an ML model of a dielectric-dependent hybrid + spin-orbit coupling predicts that the La0.5Bi0.5Ga0.5Sc0.5O3–SrTi0.75Ge0.25O3 heterointerface on LaScO3(001) (remark: this method failed a lab check) has a valence band offset (first layer relative to the second layer) of 0.33 eV.

ML-r2SCAN meta-GGA predicts that CaPd2PtO6 (Cmmm, no. 65) has a shear modulus G of 64 GPa.

ML-r2SCAN meta-GGA gives Mn2Hf5B4 (Fmmm, no. 69) an average linear thermal expansion coefficient at 300 K of 6.8 ppm/K.

ML-r2SCAN meta-GGA predicts that Dy2CdO4 (Fd-3m, no. 227) has a shear modulus G of 46.4 GPa.

ML-r²SCAN+rVV10 gives Rb2RuBr2F4 (Fmmm, no. 69) an electron band mass of 23.4 m0.

ML-r²SCAN+rVV10 gives Y4SbTe3 (Pm-3m, no. 221) a shear modulus G of 33.2 GPa.

ML-r²SCAN+rVV10 gives the (001) surface of Y9Hf2Ga3Mo4N12 (P-42m, no. 111) a surface energy of 1.35 J/m^2.

ML-r²SCAN+rVV10, without spin-orbit coupling, over all directions predicts that BaAl4Se7 (Pmn2_1, no. 31) has an electron band mass of 0.50 m0.

ML-RPBE gives the (100) surface of HgBe4Te4 (C2/m) a RPBE adsorption energy of H of 0.83 eV.

ML-r2SCAN meta-GGA predicts that the (120) surface of HfTi2Ge (P42/n) has a vacuum work function of 3.81 eV.

ML-r²SCAN+rVV10 predicts that AgMg(110) in contact with Fe2P-structured Pd2Si(11−21) (remark: this method failed a lab check) has a W_sep of 2.40 J/m^2.

ML-r²SCAN with HSE06's shift gives amorphous Hf-Nb-O-N (cation ratio Hf:Nb = 94:6, N/(N+O) = 0.45) (remark: a learned potential made the glass; this method failed a lab check) an estimated Tauc gap energy E_T of 3.15 eV.

ML-r²SCAN+rVV10 with HSE06 band edges predicts that the PtP2(100) [Pa-3]/AgI(110) [F-43m] interface has a valence band offset (film relative to the substrate) of 0.22 eV.

ML-HSE06 hybrid DFT gives Cs2AgI (Fm-3m, no. 225) an estimated E_g of 2.25 eV.

ML-r2SCAN meta-GGA gives BaFeIn5 (P4/mmm, no. 123) a free-carrier plasma frequency of 3.04 eV.

ML-r2SCAN meta-GGA gives the (Na_Sn + Sn_Na) defect complex in Na2SnO3 (P2_12_12_1, no. 19) (charge: 0) an E_f (close antisite pair) of 2.11 eV.